However they are worded, all statements below give machine-learned estimates of the named method's results, not calculations or measurements. Some random noise has been added.

In the case of the complex formed by Si incorporated on the Se sublattice and the Cr interstitial in zinc-blende ZnSe (F-43m), the association energy (neutral pair from neutral constituents, > 0 is attractive) from surrogate HSE06 is 3.5 eV.
The table lists the surrogate HSE06 binding energy (positive if they attract) (between neutral defects) for Zrᵢ–Moᵢ in cubic GaAs as about 1.2 eV.
Density functional theory with surrogate HSE06 puts the E_b for neutral pair from neutral constituents (energy cost of separating the pair) for Te on Sb's site next to interstitial Ru in zinc-blende GaSb (F-43m) at about 0.4 eV.
The surrogate HSE06 data give the binding energy of the complex (neutral defects, energy cost of separating the pair) for As on O's site next to Zn on Hf's site in HfSiO4 (I41/amd) as 4.3 eV.
The surrogate HSE06 result for the E_bind (neutral pair from neutral constituents, energy cost of separating the pair) of the H-Zn pair (H_Te–Znᵢ) in cubic zinc telluride is 2.2 eV.
Entry for the Ag interstitial next to the Cu interstitial in cubic BN (F-43m): surrogate HSE06 association energy (energy released on pairing) for neutral pair from neutral constituents = 2.1 eV.
The surrogate HSE06 data give the E_bind (> 0 is attractive) for neutral defects for the vacancy–Pt complex (Va_C–Pt_i) in zinc-blende CSi as 7.4 eV.
The surrogate HSE06 binding energy (positive if they attract) (between neutral defects) for Br on C's site next to interstitial Na in 3C-SiC (F-43m) is 0.4 eV.
The short answer is that the surrogate HSE06 binding energy of the complex for neutral pair from neutral constituents (> 0 is attractive) for C on the F site adjacent to a native F interstitial in cubic CaF₂ is 3.03 eV.
Note on a S-for-Te substitution neighboring a Bi-for-Te substitution in cubic ZnTe: binding energy (positive if they attract) (between neutral defects) with surrogate HSE06 is about 0.3 eV.
At the surrogate HSE06 level, the pair dissociation energy (energy needed to split the neutral pair into isolated neutral defects) for tin occupying one Mo site adjacent to tantalum occupying one Mo site in ML MoSe2 is about 0.8 eV.
Method: surrogate HSE06; property: pairing energy (> 0 is attractive) for neutral defects; structure: a pair made of S at an interstitial site and substitutional H on the O site (Sᵢ–H_O) in θ-alumina (C2/m); value: about 4.6 eV.
The surrogate HSE06 prediction for the association energy for neutral defects (positive means attraction) of the sulfur-carbon pair (S$_{i}$–C$_{Si}$) in Si$_2$N$_2$O (Cmc2$_1$, No. 36) is 2.5 eV.
The value we adopt for the surrogate HSE06 pairing energy (neutral pair from neutral constituents, energy cost of separating the pair) of a pair made of selenium incorporated on the nitrogen sublattice and a palladium interstitial defect (Se_N–Pd_i) in BN (F-43m) is about 0.22 eV.
With surrogate HSE06, the association energy (positive if bound) for neutral pair from neutral constituents for a Pt interstitial defect neighboring Co incorporated on the Ca sublattice in CaF₂ (Fm-3m) is 3.5 eV.
Entry for a complex of an iron interstitial defect and an arsenic-for-oxygen substitution (Feᵢ–As_{O}) in rhombohedral lanthanum aluminium oxide (R-3c, No. 167): surrogate HSE06 binding energy (positive if they attract) (between neutral defects) = 3.67 eV.
For an As–Ag defect pair (As(Se)–Ag(i)) in 2H-WSe2 (P63/mmc), the surrogate HSE06 binding energy of the complex (neutral defects, positive if bound) is about 1.43 eV.
